Machine-learning estimates, not calculations

cubic C [Fd-3m], substitutional Ag impurity next to a substitutional Be impurity by ML-predicted HSE06 hybrid DFT => binding energy of the complex (positive means attraction) for Ag(C)[1−] + Be(C)[2−] → (Ag(C)-Be(C))[3−] 1.46 eV
sapphire (Al₂O₃), Y dopant on an Al site next to an interstitial Be atom by ML-predicted HSE06 hybrid DFT (remark: shallow levels aren't counted) => charge-state transition level (2+/0) referenced to the VBM 5.77 eV
monoclinic HfO₂ [P2₁/c], interstitial F atom next to an interstitial K atom by ML-predicted HSE06 hybrid DFT (remark: shallow levels aren't counted) => charge-state transition level (1+/0) under the CBM 4.66 eV
β-Ga₂O₃, La dopant on a Ga site next to a P dopant on an O site by estimated HSE06 hybrid DFT => binding energy of the complex (positive means attraction) for La(Ga)[0] + P(O)[1−] → (La(Ga)-P(O))[1−] -0.32 eV
cuprite Cu₂O [Pn-3m], Te hopping between interstitial positions, q=+2 by ML-predicted r2SCAN meta-GGA => migration barrier 0.61 eV
monoclinic ZrO₂ [P2₁/c], Co hopping between interstitial positions, q=+3 by estimated r2SCAN meta-GGA => migration barrier 3.41 eV
sinoite (Si₂N₂O), Cl dopant on a N site next to an interstitial Cr atom by ML-HSE06 hybrid DFT (remark: shallow levels aren't counted) => charge-state transition level (1+/0) referenced to the VBM 3.48 eV
4H-SiC [P6₃mc], B dopant on a C site next to a La dopant on a Si site by ML-HSE06 hybrid DFT => binding energy of the complex (positive means attraction) for neutral pair from neutral constituents 1.84 eV
zinc-blende GaAs [F-43m], diffusion of Ga-site Fe via Ga vacancies, q=+2 by ML-r2SCAN meta-GGA => migration barrier 2.25 eV
bulk 2H-MoS₂ [P6₃/mmc], O hopping between interstitial positions, q=-2 by ML-estimated HSE06 hybrid DFT => migration barrier 1.58 eV
wurtzite GaN [P6₃mc], Y dopant on a Ga site next to an interstitial Na atom by surrogate HSE06 hybrid DFT => binding energy of the complex (positive means attraction) for E_F at the VBM 0.12 eV
wurtzite AlN [P6₃mc], Sb hopping between interstitial positions, q=+5 by estimated HSE06 hybrid DFT => migration barrier 3.24 eV